Surrogate-model predictions for materials that may not exist (not calculations)

With ML-r2SCAN, we obtain for TiVSiNi8Rh (Pnma) an interband ε2 at 3 eV of 19.
Calculations on Au2AgTiB2 (P-3m1, no. 164) with ML-r2SCAN yield an interband ε2 at 3 eV of 13.
Calculations on PdGa5 (P21/m) with ML-r2SCAN yield an interband ε2 at 3 eV of 18.
Calculations on BaCaNiAl (Amm2) with ML-r2SCAN yield an interband ε2 at 3 eV of 6.2.
Calculations on MnCr3SnAu3 (Imma) with ML-r2SCAN yield an interband ε2 at 3 eV of 15.
With ML-r2SCAN, we obtain for GaNi2Ti2 (Immm, no. 71) an interband ε2 at 3 eV of 17.
Calculations on Ca3Mg7B4 (C2/m) with ML-r2SCAN yield an interband ε2 at 3 eV of 6.5.
With ML-r2SCAN, we obtain for GaCdDy (P63mc, no. 186) an interband ε2 at 3 eV of 14.